rhombohedral MgCN₂(112̄0) grown on cubic YN(100)
functional: ML-r²SCAN+rVV10
remark: this method failed a lab check
work of interfacial separation: 0.84 J/m^2

orthorhombic TiGe₂(010) grown on rhombohedral YOF(0001)
functional: ML-r²SCAN+rVV10
remark: this method failed a lab check
work of interfacial separation: 0.41 J/m^2

Pm-3m ScAl3(110) on Fm-3m NiF2(110)
functional: ML-r²SCAN+rVV10
remark: this method failed a lab check
work of interfacial separation: 1.78 J/m^2

F-43m GaP(110) on Pm-3m BaSnO3(100)
functional: ML-r²SCAN+rVV10
remark: this method failed a lab check
work of interfacial separation: 1.04 J/m^2

tetragonal LaOF(100) grown on cubic LaAlO₃(110)
functional: ML-r²SCAN+rVV10
remark: this method failed a lab check
work of interfacial separation: 1.26 J/m^2

monoclinic TaSb₂(201̄) grown on trigonal Te(101̄0)
functional: ML-r²SCAN+rVV10
remark: this method failed a lab check
work of interfacial separation: 0.64 J/m^2

tetragonal PdHg(101) grown on cubic ZnGa₂O₄(100)
functional: ML-r²SCAN+rVV10
remark: this method failed a lab check
work of interfacial separation: 1.17 J/m^2

orthorhombic Sr₂SnS₄(100) grown on cubic Si(111), lattice match 2
functional: ML-r²SCAN+rVV10
remark: this method failed a lab check
work of interfacial separation: 1.24 J/m^2

fcc Ni(110) grown on orthorhombic AgCu₂PS₄(010)
functional: ML-r²SCAN+rVV10
remark: this method failed a lab check
work of interfacial separation: 2.28 J/m^2

bcc Cr(100) grown on fcc Au(111)
functional: ML-r²SCAN+rVV10
remark: this method failed a lab check
work of interfacial separation: 2.88 J/m^2

cubic Lu₂Ti₂O₇(100) grown on cubic In₂O₃(100)
functional: ML-r²SCAN+rVV10
remark: this method failed a lab check
work of interfacial separation: 2.06 J/m^2

SiO₂(001) [I4̄2d] grown on cubic TiC(100)
functional: ML-r²SCAN+rVV10
remark: this method failed a lab check
work of interfacial separation: 1.79 J/m^2